A fitted model's guesses for real and hypothetical materials (not simulated directly)

Task: estimate the ML-DFT (r2SCAN) result for CaZn$_{7}$Ni$_{5}$ (No. 44).
Answer: unscreened free-electron (Drude) plasma energy 4.4 eV

Q: What does ML-r2SCAN+rVV10 give for InSb3 (C222)?
A: The elastic constant C$_{44}$ is 17 GPa.